Estimated by a model fitted to DFT

polar orthorhombic hafnium dioxide (space group Pca2₁, No. 29), vanadium interstitial defect paired with O-site C by ML-HSE06 (remark: shallow levels aren't counted) => acceptor ionization energy (-1/0) 3.85 eV